Surrogate-model predictions

ML-r²SCAN+rVV10 run on V5Si3(101) on top of Ti6O(10-10) finished: work of separation W_sep = 4.76 J/m2
ML-r²SCAN+rVV10 run on Bi(0001) on a Mo-terminated Mo3Si(110) substrate (remark: this method has passed no lab check, and failed one on pairs that react) finished: work of separation W_sep = 2.64 J/m2
ML-r²SCAN+rVV10 run on hexagonal CdS(11-20) on top of Sr3GeO(100) finished: work of separation W_sep = 1.32 J/m2
ML-r²SCAN+rVV10 run on P4/mmm TaRu(110) on Pmmn CuTe(001) finished: work of separation W_sep = 2.01 J/m2
ML-r²SCAN+rVV10 run on HfSiS(001) on top of GaF3(01-12) (remark: this method failed a lab check: work of separation) finished: work of separation W_sep = 0.77 J/m2
ML-r²SCAN+rVV10 run on Tl(0001) on a MoC(10−10) substrate (remark: this method has passed no lab check, and failed one on pairs that react) finished: work of separation W_sep = 1.56 J/m2
ML-r²SCAN+rVV10 run on TaSi2(10-10) on top of Zr2Ni(211) finished: work of separation W_sep = 4.27 J/m2
ML-r²SCAN+rVV10 run on Pd2Si(10-10) on top of Nb3Pt(110) finished: work of separation W_sep = 4.13 J/m2
ML-r²SCAN+rVV10 run on La2O2Te(102) on top of CaZn2As2(10-11) finished: work of separation W_sep = 0.6 J/m2
ML-r²SCAN+rVV10 run on tetragonal BaTiO3(100) on top of Sc4C3(110) finished: work of separation W_sep = 2.77 J/m2
ML-r²SCAN+rVV10 run on YPt2(111) on top of HfB12(111) finished: work of separation W_sep = 4.79 J/m2
ML-r²SCAN+rVV10 run on Fm-3m LaMg3(111) on Fd-3m LaRh2(111) finished: work of separation W_sep = 2.9 J/m2